Surrogate-model predictions

Crystal	System	Theory	Remark	Transition level above valence band (+3/+2) [eV]
θ-aluminum oxide	defect pair of a N atom occupying an O lattice site and a C interstitial defect	ML-predicted hybrid DFT (HSE06)	shallow levels aren't counted	0.11